Estimates, from a fitted model

For each compound: ML-estimated volume per atom [Å³]; ML-estimated melting temperature [K]
KZnBV2O8 | 13.80, 1134
P6/mmm SbOs$_2$Ru$_3$ | 14.91, 2130
Bi$_{16}$Ca$_{17}$O$_{57}$Pd$_4$Zn$_8$ | 14.51, 1332
ScIn$_{0.7}$Si$_{0.3}$Au | 19.27, 1442
CsZr$_2$HS$_4$O$_{16}$ | 14.46, 1074
CaCeN$_2$ | 15.69, 2101
ZrCl$_{0.2}$F$_{0.8}$ | 17.07, 1589
LaBS6Mo | 21.6, 1289
Mo5P2O19 | 13.22, 954
Na$_{1.8}$Mo$_{4.5}$W$_{1.5}$Se$_6$ | 20.9, 1343
Cs$_2$W$_4$O$_{13}$ | 15.61, 1331
Y$_2$CuH$_4$(SeO$_5$)$_2$ | 11.77, 1023
C2/c K$_2$MgN$_2$O$_7$ | 14.05, 730
LiMnH$_{16}$C$_{12}$Cl$_3$O$_{15}$ | 10.90, 515
GdRh$_3$B$_{0.9}$Ge$_{0.1}$ | 14.67, 1832
SrTiSiS$_5$ | 21.7, 1269
CeAlAs$_{0.9}$Sb$_{0.1}$O | 19.43, 1905
NbInOs2 | 15.95, 2274
KSrInBr$_6$ | 34.9, 798
ZnGaBO4 | 10.07, 1615
CaCs$_4$Ni$_3$F$_{12}$ | 16.84, 1231
Ba$_3$CaSi$_8$N$_8$O$_8$ | 13.09, 1818
Al$_{0.2}$Bi$_{0.8}$S | 25.4, 1014
AsScPb$_2$O$_6$ | 14.14, 1411
Ba$_7$H$_6$N$_2$SeClF | 22.6, 1121
Fm-3m VNi$_2$Pb | 14.25, 1342
BaCaNd$_2$O$_5$ | 16.18, 2202
Ce2LiO24Se6Tl5 | 16.14, 963
ErFe2N12Na5O24 | 12.11, 626
Y$_2$Al$_6$Si$_4$Pd | 19.40, 1326
CsW$_6$CCl$_{18}$ | 24.6, 716
EuYb$_2$Se$_5$Ag$_2$ | 24.4, 1397